ML estimates for real and hypothetical materials:

Calculations on a dilute Rh solute in Re in Pm-3n with ML-DFT-r2SCAN yield a heat of solution from its element of -0.55 eV.

With ML-r²SCAN, averaged at 300 K, over all directions, we obtain for Bi<sub>15</sub>InO<sub>24</sub> in Pm a mean hole mass of 4.1 mₑ.